Machine-learning estimates, not calculations

Crystal & Functional & Remark & Result \\
\hline
magnesium iodide (0001) deposited on RbLuSe₂ (0001) & estimated r2SCAN+rVV10 & - & separation work 0.21 J/m2 \\
P63/mmc Nb2AlC(0001) on P63/mcm Nb5N6(0001) & estimated r2SCAN+rVV10 & - & separation work 2.59 J/m2 \\
interface between gallium (010) and yttrium fluoride (001) (β-YF3 type) & estimated r2SCAN+rVV10 & this method failed a lab check: a work of adhesion's change between two substrates & ideal work of separation (W_sep) 0.45 J/m2 \\
Pm-3n V3Sb(111) on P63/mmc Mo2GaC(0001) & estimated r2SCAN+rVV10 & - & separation work 4.79 J/m2 \\
Ca₄P₂O (001) deposited on scandium chloride (0001) & estimated r2SCAN+rVV10 & - & separation work 0.24 J/m2 \\
TaNi₂ (001) deposited on arsenic telluride (001) & estimated r2SCAN+rVV10 & this method failed a lab check: work of separation & separation work 2.51 J/m2 \\
dimolybdenum boride (001) deposited on PaIr₃ (110) & estimated r2SCAN+rVV10 & - & separation work 5.39 J/m2 \\
Im-3m Na(100) on F-43m GaSb(100) & estimated r2SCAN+rVV10 & this method failed a lab check: work of separation & separation work 1.16 J/m2 \\